melt-quenched amorphous Sr₀.₃₅Zn₀.₃₄Ga₀.₃₁O₁.₁₅₅
functional: ML-r2SCAN+rVV10
remark: a learned potential made the glass
Young's modulus: 70 GPa

amorphous Si48Ge34Ca18 oxide
functional: ML-r2SCAN+rVV10
remark: a learned potential made the glass
Young's modulus: 61 GPa

amorphous Zn60In33Ga7 oxide
functional: ML-r2SCAN+rVV10
remark: a learned potential made the glass
Young's modulus: 99 GPa

melt-quenched amorphous Ge₀.₀₂Te₀.₉₁S₀.₀₇
functional: ML-r2SCAN+rVV10
remark: a learned potential made the glass
Young's modulus: 18.9 GPa

melt-quenched amorphous Zr₀.₅₇La₀.₃₆Ge₀.₀₇O₁.₈₂
functional: ML-r2SCAN+rVV10
remark: a learned potential made the glass
Young's modulus: 108 GPa

melt-quenched amorphous Zn₀.₅₉Sn₀.₂₉Hf₀.₀₈In₀.₀₄O₁.₃₉
functional: ML-r2SCAN+rVV10
remark: a learned potential made the glass
Young's modulus: 113 GPa

melt-quenched amorphous Sn₀.₇₅Si₀.₂₅O₂
functional: ML-r2SCAN+rVV10
remark: a learned potential made the glass
Young's modulus: 102 GPa

a-Mo₀.₅₈Ta₀.₁Si₀.₃₂
functional: ML-r2SCAN meta-GGA
remark: a learned potential made the glass; the modulus is about 15% above a fully relaxed glass's
Young's modulus: 203 GPa

melt-quenched amorphous Al₀.₃₆Si₀.₃₄Mg₀.₂₃B₀.₀₇O₁.₅₅₅
functional: ML-r2SCAN+rVV10
remark: a learned potential made the glass
Young's modulus: 98 GPa

amorphous Ni40Zr60
functional: ML-r2SCAN meta-GGA
remark: a learned potential made the glass; the modulus is about 15% above a fully relaxed glass's
Young's modulus: 79 GPa

melt-quenched amorphous Al₀.₄₄Hf₀.₄Si₀.₁₆O₁.₇₈
functional: ML-r2SCAN+rVV10
remark: a learned potential made the glass
Young's modulus: 135 GPa

melt-quenched amorphous Ga₀.₇₅La₀.₂₁Si₀.₀₄O₁.₅₂
functional: ML-r2SCAN+rVV10
remark: a learned potential made the glass
Young's modulus: 96 GPa

melt-quenched amorphous Y₀.₁₆Ni₀.₀₈P₀.₇₆
functional: ML-r2SCAN meta-GGA
remark: a learned potential made the glass; the modulus is about 15% above a fully relaxed glass's
Young's modulus: 66 GPa

melt-quenched amorphous Ge₀.₃₈Sb₀.₁Te₀.₃₆Se₀.₁₆
functional: ML-r2SCAN+rVV10
remark: a learned potential made the glass
Young's modulus: 26.4 GPa

amorphous W33B61N6 at 2.191 g/cm³
functional: ML-r2SCAN+rVV10
remark: a learned potential made the glass
Young's modulus: 285 GPa

melt-quenched amorphous In₀.₂₄As₀.₄₄S₀.₃₂
functional: ML-r2SCAN+rVV10
remark: a learned potential made the glass
Young's modulus: 37.0 GPa